Properties predicted by machine learning for materials that may not exist (not first-principles results):

We ran ML-r2SCAN with hybrid band edges on amorphous Al0.6La0.4O1.5 on monolayer MoTe2 (remark: a learned potential made the glass; this method failed a lab check) and found that its electron tunneling barrier is 2.52 eV.